Crystal  Symmetry  Functional  Interband ε2 at 3 eV
Ca3Sn3InGa2  #189  ML-DFT-r2SCAN  14.8
SrAlPd2Ge2  P4mm  ML-DFT-r2SCAN  7.44
Sr3Sn2TiAs6  C2/m  ML-DFT-r2SCAN  13.0
Mn3VCr4Ni4Pt4  #64  ML-DFT-r2SCAN  20.2
Sr2La4In10Ga  P4/mmm  ML-DFT-r2SCAN  9.0
LaCu4AlSn2  #40  ML-DFT-r2SCAN  14.8
Zr2Cu2Al  #65  ML-DFT-r2SCAN  13.2
Mg2Pd4AgSb  #166  ML-DFT-r2SCAN  9.1